Estimates, from a fitted model

Columns: ML-estimated unit-cell parameter c [Å]; ML-estimated enthalpy of formation from the elements [eV/at.]; ML-estimated Debye temperature Θ_D [kelvins]
BaYbWRbO5 [P4mm] | 9.32 -2.9 304
YAl2.7Si0.3 [P63/mmc] | 6.34 -0.54 459
Li4NF [I41/a] | 10.47 -1.4 712
LaAl0.21Ni4.79 [P6/mmm] | 4.165 -0.28 372
Fe4In8Zr [I4/mmm] | 6.14 -0.11 267
ErZnAsS [R-3m] | 23.41 -1.4 284
LiYS2 [I41md] | 16.06 -2.1 360
NaAlW2O8 [I41/a] | 9.77 -2.5 345
K2.81Eu3.19GaAs4 [P63mc] | 9.70 -1.0 198
CoAl2F8 [P-3m1] | 8.08 -3.4 534
PdKNaC2 [P-3m1] | 5.28 -0.05 253
PbMo0.45W0.55O4 [I41/a] | 12.59 -1.9 232
NiK2C2 [P-3m1] | 5.81 0.02 266
PdGd2SrO5 [P4/mbm] | 5.79 -3.0 375